# Predictions of a model fitted to DFT for known or invented materials (not simulated directly)

[ML-r2SCAN+rVV10 with HSE06 band edges] PtS2(0001) (P-3m1)/HfO2(001) (P42/nmc) heterointerface: valence band offset Ev(PtS2) − Ev(HfO2) = 2.99 eV
[ML-r2SCAN+rVV10] CuNi2InS4 in Pmn21, neutral S vacancy, S-rich: energy of formation = 2.44 eV
[ML-RPBE] Y5Ca6 in I4/mmm, (001) face: energy of hydrogen adsorption with the revised Perdew–Burke–Ernzerhof (RPBE) functional = -0.73 eV
[ML-r2SCAN+rVV10] glassy In42Te14S44 (at.%) (remark: a learned potential made the glass): Young's modulus E = 38.8 GPa
[ML-DFT-r2SCAN] FeRuV6 in I4/mmm, (112) face: work function φ = 4.01 eV
[ML-r2SCAN with HSE06 band edges] BiTaO4 in Pnna, F on O's site, in the growth that favours it most (remark: further charges may be stable): ΔHf (EF = E_VBM + Eg/2) = -0.53 eV
[ML-r2SCAN+rVV10] Td-MoTe2–ML SnSe interface: unrelaxed separation energy per unit area = 0.36 J m-2
[ML-r2SCAN+rVV10] amorphous Cr57Si43 oxynitride with 6% N (remark: a learned potential made the glass): gravimetric density = 3.33 g/cm3